Rough figures, taken from calculations and perturbed at random

Within approximate HSE06, the nearest-neighbour pair of Ta on the Hf sublattice and Sc on the Hf sublattice in monoclinic HfO2 in P21/c is found to have a thermodynamic charge transition level (0/-1) from the valence band of 4.81 eV. The Ge_Si-Cu_i pair in α-quartz SiO2 was studied in approximate HSE06, where its +2/+1 thermodynamic level (from VBM) equals 1.53 eV. Mn on Ga's site next to interstitial Ga in wurtzite GaN was studied in approximate HSE06 (remark: Mn_Ga–Ga_i(+1) has rearranged away from the named sites; Mn_Ga–Ga_i(0) has rearranged away from the named sites; at or just beyond a band edge in HSE06), where its location of ε(+1/0) above the valence band edge equals 3.8 eV. Within approximate HSE06, one C atom in place of a host O atom and one Y atom in place of a host Zr atom on neighbouring sites in HfZrO4 in Pc (an ordered alloy) is found to have a location of ε(-2/-3) above the valence band edge of 3.32 eV. Within approximate HSE06, the Ti-on-Al substitution directly beside Ga at a site normally held by Al in corundum (Al2O3) is found to have a ε(-1/-3) above the valence band maximum of 8.18 eV. Within approximate HSE06, Ti occupying one Hf site paired with a vacancy on the Hf sublattice at nearest-neighbour distance in hafnon, HfSiO4 (remark: Ti_Hf–v_Hf(-4) may not be converged) is found to have a -2/-4 charge-state transition energy above the VBM of 2.76 eV.